# Predictions of a model fitted to DFT for materials that may not exist

Within ML-r2SCAN with HSE06 band edges, the O$_\text{i}$ defect in CdBeSi$_2$P$_4$ (I-4) (in the growth that favours it most) (remark: further charges may be stable) is found to have a defect formation enthalpy with the Fermi energy at midgap of 2.5 eV. Within ML-HSE, Sr$_5$B$_4$TeO$_{14}$ (P4/mnc) is found to have an estimated E$_g$ of 4.9 eV.